A fitted model's guesses for real and hypothetical materials (not calculations).

Formula & Method & Remark & Young's modulus [GPa] \\
\hline
amorphous NbCH (atomic ratio Nb:C:H = 35:40:25, mass density 2.373 g cm⁻³) & ML-r2SCAN+rVV10 & a learned potential made the glass & 230 \\
amorphous GeSbTeSe (atomic ratio Ge:Sb:Te:Se = 9:7:75:9) & ML-r2SCAN+rVV10 & a learned potential made the glass & 19.2 \\
amorphous NiCoSi (atomic ratio Ni:Co:Si = 77:14:9) & ML-DFT-r2SCAN & a learned potential made the glass; the modulus is about 15% above a fully relaxed glass's & 132 \\
amorphous Bi86Ga14 oxynitride with 44% N & ML-r2SCAN+rVV10 & a learned potential made the glass & 48.1 \\
amorphous Si$_{20.9}$La$_{11.8}$Ca$_{8.6}$Al$_{4.1}$O$_{15.3}$N$_{39.3}$ & ML-r2SCAN+rVV10 & a learned potential made the glass & 118 \\
amorphous KGeAs (atomic ratio K:Ge:As = 73:15:12) & ML-r2SCAN+rVV10 & a learned potential made the glass & 16.2 \\
amorphous SnLiAsTe (atomic ratio Sn:Li:As:Te = 52:33:8:7) & ML-r2SCAN+rVV10 & a learned potential made the glass & 42.5 \\
amorphous Sn47Zn43Zr10 oxide & ML-r2SCAN+rVV10 & a learned potential made the glass & 118 \\